# Machine-learning estimates

Within ML-r2SCAN, quasi-harmonic to first order, Mn3Ga9Ge8 in Cmm2 is found to have a r2SCAN-calculated average linear thermal expansivity at T = 300 K of 15.4 10⁻⁶/K.